Machine-learning estimates, not calculations

GaP, interstitial Li next to a W-for-Ga substitution / estimated HSE (remark: shallow levels aren't counted) / (2+/+) CTL above the VBM 1.05 eV
HfZrO4 (Pc, #7), Zr monovacancy next to a Fe-for-Hf substitution, ordered arrangement of the alloy atoms / surrogate HSE (remark: shallow levels aren't counted) / (0/−) CTL above the VBM 1.16 eV
AlN, Al monovacancy next to a Mn-for-Al substitution / surrogate HSE (remark: shallow levels aren't counted) / (2−/3−) CTL above the VBM 3.04 eV
monoclinic HfO2 (P2_1/c, #14), Hf monovacancy next to a Mo-for-Hf substitution / ML-predicted HSE (remark: shallow levels aren't counted) / (4−/5−) CTL above the VBM 5.49 eV
4H-SiC (P6_3mc, #186), Y-for-Si substitution next to a B-for-C substitution / ML-estimated HSE (remark: shallow levels aren't counted) / (2+/0) CTL above the VBM 0.2 eV
ZnO, interstitial Cr next to an Al-for-Zn substitution / estimated HSE (remark: shallow levels aren't counted) / (2+/+) CTL above the VBM 1.79 eV
β-Ga2O3 (C2/m, #12), interstitial Na next to a Ga interstitial / estimated HSE (remark: shallow levels aren't counted) / (2+/0) CTL above the VBM 4.14 eV
alpha-quartz SiO2, interstitial Fe next to an O monovacancy / ML-HSE (remark: shallow levels aren't counted) / (+/0) CTL above the VBM 4.53 eV
Si, substitutional Pd atom next to a substitutional Ge atom / ML-predicted HSE (remark: shallow levels aren't counted) / (+/0) CTL above the VBM 0.32 eV
diamond (C), substitutional N atom next to a substitutional Mn atom / ML-HSE (remark: shallow levels aren't counted) / (0/−) CTL above the VBM 4.61 eV
cubic BAs (F-43m), La on B's site next to interstitial H / ML-predicted HSE (remark: shallow levels aren't counted) / (+/−) CTL above the VBM 1 eV
MgO, O interstitial next to a Ba-for-Mg substitution / ML-predicted HSE (remark: shallow levels aren't counted) / (+/0) CTL above the VBM 0.87 eV